{"formula": "Ba₀.₅Sr₀.₅Hf₀.₂₅Ti₀.₇₅O₃/SrHf₀.₂₅Ti₀.₇₅O₃ interface grown on SrSnO₃(001)", "xc": "an ML model of a dielectric-dependent hybrid with spin–orbit coupling", "remark": "this method failed a lab check", "electron barrier from the first layer into the second [eV]": 0.1}
{"formula": "KTaO₃/NaTaO₃ interface grown on Ba₀.₅Ca₀.₅SnO₃(001)", "xc": "an ML model of a dielectric-dependent hybrid with spin–orbit coupling", "remark": "this method failed a lab check", "electron barrier from the first layer into the second [eV]": 0.3}
{"formula": "β-(Al₀.₆₂₅Ga₀.₃₇₅)₂O₃/β-(Al₀.₇₅In₀.₂₅)₂O₃ interface grown on β-Al₁.₂₅In₀.₅Ga₀.₂₅O₃(2̄01)", "xc": "an ML model of a dielectric-dependent hybrid with spin–orbit coupling", "remark": "this method failed a lab check", "electron barrier from the first layer into the second [eV]": 0.0}
{"formula": "β-(Al₀.₆₂₅Ga₀.₃₇₅)₂O₃/β-(Al₀.₇₅Ga₀.₂₅)₂O₃ interface grown on β-AlGaO₃(001)", "xc": "an ML model of a dielectric-dependent hybrid with spin–orbit coupling", "remark": "this method failed a lab check", "electron barrier from the first layer into the second [eV]": 0.2}
{"formula": "Y0.5Bi0.5ScO3/YInO3 on Ba0.5Pb0.5SnO3(001)", "xc": "an ML model of a dielectric-dependent hybrid with spin–orbit coupling", "remark": "this method failed a lab check", "electron barrier from the first layer into the second [eV]": 0.0}
{"formula": "β-(Al₀.₁₂₅Ga₀.₈₇₅)₂O₃/β-(In₀.₂₅Ga₀.₇₅)₂O₃ interface grown on β-Al₀.₇₅In₀.₅Ga₀.₇₅O₃(001)", "xc": "an ML model of a dielectric-dependent hybrid with spin–orbit coupling", "remark": "this method failed a lab check", "electron barrier from the first layer into the second [eV]": -0.4}
{"formula": "PbSnO₃/LaScO₃ interface grown on PbTiO₃(001)", "xc": "an ML model of a dielectric-dependent hybrid with spin–orbit coupling", "remark": "this method failed a lab check", "electron barrier from the first layer into the second [eV]": 2.6}
{"formula": "LaScO3/BaTiO3 on SrTiO3(001)", "xc": "an ML model of a dielectric-dependent hybrid with spin–orbit coupling", "remark": "this method failed a lab check", "electron barrier from the first layer into the second [eV]": -2.9}
{"formula": "β-(In₀.₁₂₅Ga₀.₈₇₅)₂O₃/β-(In₀.₂₅Ga₀.₇₅)₂O₃ interface grown on β-Ga₂O₃(001)", "xc": "an ML model of a dielectric-dependent hybrid with spin–orbit coupling", "remark": "this method failed a lab check", "electron barrier from the first layer into the second [eV]": -0.2}
{"formula": "β-BiSc0.5Ga0.5O3/β-Al1.25In0.25Ga0.5O3 on β-Al0.75Ga1.25O3(−201)", "xc": "an ML model of a dielectric-dependent hybrid with spin–orbit coupling", "remark": "this method failed a lab check", "electron barrier from the first layer into the second [eV]": 1.0}
{"formula": "β-(Al₀.₆₂₅Ga₀.₃₇₅)₂O₃/β-Ga₂O₃ interface grown on β-Al₀.₅Ga₁.₅O₃(2̄01)", "xc": "an ML model of a dielectric-dependent hybrid with spin–orbit coupling", "remark": "this method failed a lab check", "electron barrier from the first layer into the second [eV]": -1.1}
{"formula": "Ba₀.₅Pb₀.₅SnO₃/Ba₀.₅Sr₀.₅HfO₃ interface grown on SrHf₀.₇₅Ti₀.₂₅O₃(001)", "xc": "an ML model of a dielectric-dependent hybrid with spin–orbit coupling", "remark": "this method failed a lab check", "electron barrier from the first layer into the second [eV]": 2.5}
{"formula": "KTaO₃/Ba₀.₅Sr₀.₅Zr₀.₂₅Ti₀.₇₅O₃ interface grown on Ca₀.₅Pb₀.₅Zr₀.₅Ge₀.₅O₃(001)", "xc": "an ML model of a dielectric-dependent hybrid with spin–orbit coupling", "remark": "this method failed a lab check", "electron barrier from the first layer into the second [eV]": -0.1}
{"formula": "β-AlGaO₃/β-Al₀.₂₅In₀.₂₅Ga₁.₅O₃ interface grown on β-Al₀.₂₅Ga₁.₇₅O₃(001)", "xc": "an ML model of a dielectric-dependent hybrid with spin–orbit coupling", "remark": "this method failed a lab check", "electron barrier from the first layer into the second [eV]": -0.9}
{"formula": "β-Ga₂O₃/β-(Al₀.₆₂₅Ga₀.₃₇₅)₂O₃ interface grown on β-Ga₂O₃(001)", "xc": "an ML model of a dielectric-dependent hybrid with spin–orbit coupling", "remark": "this method failed a lab check", "electron barrier from the first layer into the second [eV]": 1.1}
{"formula": "SrZr₀.₂₅Sn₀.₇₅O₃/LaScO₃ interface grown on PbSnO₃(001)", "xc": "an ML model of a dielectric-dependent hybrid with spin–orbit coupling", "remark": "this method failed a lab check", "electron barrier from the first layer into the second [eV]": 1.4}
{"formula": "KNbO3/BaHf0.75Sn0.25O3 on BaSnO3(001)", "xc": "an ML model of a dielectric-dependent hybrid with spin–orbit coupling", "remark": "this method failed a lab check", "electron barrier from the first layer into the second [eV]": 3.0}
{"formula": "β-Ga₂O₃/β-(Al₀.₁₂₅Ga₀.₈₇₅)₂O₃ interface grown on β-In₀.₅Ga₁.₅O₃(001)", "xc": "an ML model of a dielectric-dependent hybrid with spin–orbit coupling", "remark": "this method failed a lab check", "electron barrier from the first layer into the second [eV]": 0.2}
{"formula": "PbZrO₃/SrHf₀.₂₅Ti₀.₇₅O₃ interface grown on SrTiO₃(001)", "xc": "an ML model of a dielectric-dependent hybrid with spin–orbit coupling", "remark": "this method failed a lab check", "electron barrier from the first layer into the second [eV]": -0.4}
{"formula": "β-Al₀.₅In₀.₂₅Ga₁.₂₅O₃/β-(Al₀.₇₅Ga₀.₂₅)₂O₃ interface grown on β-Ga₂O₃(2̄01)", "xc": "an ML model of a dielectric-dependent hybrid with spin–orbit coupling", "remark": "this method failed a lab check", "electron barrier from the first layer into the second [eV]": 0.9}
{"formula": "SrZr₀.₅Sn₀.₅O₃/LaLuO₃ interface grown on KTa₀.₅Nb₀.₅O₃(001)", "xc": "an ML model of a dielectric-dependent hybrid with spin–orbit coupling", "remark": "this method failed a lab check", "electron barrier from the first layer into the second [eV]": 0.9}
{"formula": "LaAl₀.₇₅Sc₀.₂₅O₃/LaAl₀.₂₅Sc₀.₇₅O₃ interface grown on La₀.₅Y₀.₅ScO₃(001)", "xc": "an ML model of a dielectric-dependent hybrid with spin–orbit coupling", "remark": "this method failed a lab check", "electron barrier from the first layer into the second [eV]": 0.4}
{"formula": "β-Al0.75In0.25GaO3/β-Al0.75Ga1.25O3 on β-Al0.75Ga1.25O3(−201)", "xc": "an ML model of a dielectric-dependent hybrid with spin–orbit coupling", "remark": "this method failed a lab check", "electron barrier from the first layer into the second [eV]": 0.1}
{"formula": "β-AlGaO3/β-Ga2O3 on β-Al0.25Ga1.75O3(−201)", "xc": "an ML model of a dielectric-dependent hybrid with spin–orbit coupling", "remark": "this method failed a lab check", "electron barrier from the first layer into the second [eV]": -0.9}
{"formula": "PbSnO₃/LaScO₃ interface grown on Ba₀.₅Pb₀.₅SnO₃(001)", "xc": "an ML model of a dielectric-dependent hybrid with spin–orbit coupling", "remark": "this method failed a lab check", "electron barrier from the first layer into the second [eV]": 2.6}
{"formula": "Sr₀.₅Pb₀.₅Zr₀.₅Sn₀.₅O₃/NaSbO₃ interface grown on YGaO₃(001)", "xc": "an ML model of a dielectric-dependent hybrid with spin–orbit coupling", "remark": "this method failed a lab check", "electron barrier from the first layer into the second [eV]": -2.1}
{"formula": "β-(In₀.₂₅Ga₀.₇₅)₂O₃/β-Al₀.₇₅In₀.₂₅GaO₃ interface grown on β-Al₀.₂₅In₀.₂₅Ga₁.₅O₃(001)", "xc": "an ML model of a dielectric-dependent hybrid with spin–orbit coupling", "remark": "this method failed a lab check", "electron barrier from the first layer into the second [eV]": 0.7}
{"formula": "β-AlGaO3/β-Al0.75Ga1.25O3 on β-Al1.25In0.5Ga0.25O3(001)", "xc": "an ML model of a dielectric-dependent hybrid with spin–orbit coupling", "remark": "this method failed a lab check", "electron barrier from the first layer into the second [eV]": -0.3}
{"formula": "Ca₀.₅Pb₀.₅Zr₀.₅Ge₀.₅O₃/NaSbO₃ interface grown on LaScO₃(001)", "xc": "an ML model of a dielectric-dependent hybrid with spin–orbit coupling", "remark": "this method failed a lab check", "electron barrier from the first layer into the second [eV]": -3.1}
{"formula": "β-AlIn₀.₂₅Ga₀.₇₅O₃/β-Al₁.₂₅In₀.₂₅Ga₀.₅O₃ interface grown on β-Al₀.₇₅Ga₁.₂₅O₃(010)", "xc": "an ML model of a dielectric-dependent hybrid with spin–orbit coupling", "remark": "this method failed a lab check", "electron barrier from the first layer into the second [eV]": 0.1}
{"formula": "KNbO₃/PbZr₀.₅Ti₀.₅O₃ interface grown on SrHfO₃(001)", "xc": "an ML model of a dielectric-dependent hybrid with spin–orbit coupling", "remark": "this method failed a lab check", "electron barrier from the first layer into the second [eV]": 1.0}
{"formula": "β-Al₀.₇₅In₀.₂₅GaO₃/β-(Al₀.₃₇₅Ga₀.₆₂₅)₂O₃ interface grown on β-Al₀.₅In₀.₂₅Ga₁.₂₅O₃(2̄01)", "xc": "an ML model of a dielectric-dependent hybrid with spin–orbit coupling", "remark": "this method failed a lab check", "electron barrier from the first layer into the second [eV]": 0.0}